Machine-learning estimates, not calculations

Formula	Symmetry	System	Functional	Result
IGZO (InGaZnO4)	P2/m, No. 10	Mn-for-Zn substitution adjacent to a Na-for-Ga substitution, ordered arrangement of the alloy atoms	estimated hybrid DFT (HSE06)	binding energy E_b ((Mn_Zn-Na_Ga) (q = +2) from Mn_Zn (q = +2) + Na_Ga (q = 0), positive means attraction) 0.79 eV
4H-silicon carbide	-	As-for-C substitution adjacent to antisite C on the Si sublattice	ML-estimated hybrid DFT (HSE06)	binding energy E_b (n-type limit, E_F = E_c, positive means attraction) 1.47 eV
rutile germania	-	Mo-for-Ge substitution adjacent to a vacant Ge site	ML-hybrid DFT (HSE06)	binding energy E_b ((Mo_Ge-Va_Ge) (q = -1) from Mo_Ge (q = +2) + Va_Ge (q = -3), positive means attraction) 3.62 eV
c-indium(III) oxide	-	Ag-for-In substitution adjacent to a Ge-for-In substitution	ML-predicted hybrid DFT (HSE06)	binding energy E_b (neutral defects, positive means attraction) 2.08 eV
β-Ga2O3	C2/m	Na on Ga's site next to Se on O's site	ML-estimated hybrid DFT (HSE06)	binding energy E_b (neutral defects, positive means attraction) 2.54 eV
zinc blende boron nitride	-	Na-for-B substitution adjacent to a vacant N site	ML-predicted hybrid DFT (HSE06)	binding energy E_b (neutral defects, positive means attraction) 7.87 eV
monoclinic zirconium dioxide	-	Be-for-Zr substitution adjacent to a Ga-for-Zr substitution	ML-estimated hybrid DFT (HSE06)	binding energy E_b ((Be_Zr-Ga_Zr) (q = -3) from Be_Zr (q = -2) + Ga_Zr (q = -1), positive means attraction) 0.02 eV
monoclinic hafnia	-	As-for-O substitution adjacent to a Mg-for-Hf substitution	ML-hybrid DFT (HSE06)	binding energy E_b (n-type limit, E_F = E_c, positive means attraction) -0.19 eV
diamond cubic Si	Fd-3m	In on Si's site next to Y on Si's site	ML-hybrid DFT (HSE06)	binding energy E_b ((In_Si-Y_Si) (q = -1) from In_Si (q = -1) + Y_Si (q = 0), positive means attraction) 0.57 eV
HfSiO4	I41/amd	Fe on Hf's site next to Ti on Hf's site	ML-predicted hybrid DFT (HSE06)	binding energy E_b ((Fe_Hf-Ti_Hf) (q = +2) from Fe_Hf (q = +2) + Ti_Hf (q = 0), positive means attraction) -0.18 eV
cubic gallium(III) arsenide	-	Mo-for-Ga substitution adjacent to an interstitial H atom	surrogate hybrid DFT (HSE06)	binding energy E_b (neutral defects, positive means attraction) 1.38 eV
fluorite calcium fluoride	-	Mg-for-Ca substitution adjacent to a S-for-F substitution	ML-predicted hybrid DFT (HSE06)	binding energy E_b ((Mg_Ca-S_F) (q = 0) from Mg_Ca (q = 0) + S_F (q = 0), positive means attraction) 0.77 eV
quartz (silicon dioxide)	P3_221, No. 154	Cd-for-Si substitution adjacent to a Sn-for-Si substitution	ML-predicted hybrid DFT (HSE06)	binding energy E_b ((Cd_Si-Sn_Si) (q = +1) from Cd_Si (q = +1) + Sn_Si (q = 0), positive means attraction) 0.32 eV
sinoite (disilicon dinitride oxide)	-	Sn-for-Si substitution adjacent to an interstitial Li atom	estimated hybrid DFT (HSE06)	binding energy E_b ((Sn_Si-Li_i) (q = -3) from Sn_Si (q = -2) + Li_i (q = -1), positive means attraction) -0.04 eV
α-aluminum oxide	-	S-for-O substitution adjacent to a Sb-for-Al substitution	estimated hybrid DFT (HSE06)	binding energy E_b (neutral defects, positive means attraction) 0.67 eV
zinc blende ZnTe	-	Lu-for-Zn substitution adjacent to a P-for-Te substitution	ML-predicted hybrid DFT (HSE06)	binding energy E_b (neutral defects, positive means attraction) 2.85 eV